Surrogate-model predictions

{"compound": "cuprite (Cu₂O)", "system": "(Li_Cu–Cᵢ) defect complex", "method": "ML-estimated HSE06 hybrid DFT", "pairing energy for (Li_Cu–Cᵢ)[1−] formed from Li_Cu[0] + Cᵢ[1−] (positive means attraction) [eV]": 0.46}
{"compound": "β-Si₃N₄", "space_group": "P6₃/m, No. 176", "system": "(Ca_Si–Hᵢ) defect complex", "method": "ML-predicted HSE06 hybrid DFT", "pairing energy for neutral pair from neutral constituents (positive means attraction) [eV]": 4.57}
{"compound": "anatase TiO₂", "system": "(Nb_Ti–Sb_Ti) defect complex", "method": "surrogate HSE06 hybrid DFT", "pairing energy for (Nb_Ti–Sb_Ti)[2+] formed from Nb_Ti[1+] + Sb_Ti[1+] (positive means attraction) [eV]": -0.09}
{"compound": "Si", "system": "(Be_Si–Siᵢ) defect complex", "method": "ML-estimated HSE06 hybrid DFT", "pairing energy for (Be_Si–Siᵢ)[0] formed from Be_Si[2−] + Siᵢ[2+] (positive means attraction) [eV]": 2.87}
{"compound": "3C-SiC", "system": "(Va_Si–Kᵢ) defect complex", "method": "surrogate HSE06 hybrid DFT", "pairing energy for neutral pair from neutral constituents (positive means attraction) [eV]": 2.87}
{"compound": "β-Ga₂O₃", "system": "(Cd_Ga–Se_O) defect complex", "method": "ML-predicted HSE06 hybrid DFT", "pairing energy for EF at midgap (positive means attraction) [eV]": 0.07}
{"compound": "AlN", "system": "(Fe_Al–Hf_Al) defect complex", "method": "surrogate HSE06 hybrid DFT", "pairing energy for EF at midgap (positive means attraction) [eV]": 0.27}
{"compound": "monoclinic ZrO2", "space_group": "P21/c", "system": "Ta on Zr's site next to Ta on Zr's site", "method": "ML-HSE06 hybrid DFT", "pairing energy for (Ta_Zr–Ta_Zr)[1−] formed from Ta_Zr[0] + Ta_Zr[0] + e⁻ (positive means attraction) [eV]": 0.18}
{"compound": "InP", "system": "(S_P–Sr_In) defect complex", "method": "ML-estimated HSE06 hybrid DFT", "pairing energy for neutral pair from neutral constituents (positive means attraction) [eV]": 2}
{"compound": "cubic Y2O3", "space_group": "Ia-3", "system": "vacancy of Y next to interstitial Na", "method": "estimated HSE06 hybrid DFT", "pairing energy for EF at the CBM (positive means attraction) [eV]": 1.94}
{"compound": "o-HfO₂", "space_group": "Pca2₁, No. 29", "system": "(Ti_Hf–Hᵢ) defect complex", "method": "surrogate HSE06 hybrid DFT", "pairing energy for (Ti_Hf–Hᵢ)[1+] formed from Ti_Hf[0] + Hᵢ[1+] (positive means attraction) [eV]": 0.21}
{"compound": "α-quartz SiO₂", "system": "(Crᵢ–Naᵢ) defect complex", "method": "estimated HSE06 hybrid DFT", "pairing energy for EF at the CBM (positive means attraction) [eV]": 0.65}